Output of a DFT surrogate for real and hypothetical materials (not first-principles results).

ML-r²SCAN run on monoclinic BaCdSCl2 (No. 14) finished: ε(0) = 11.6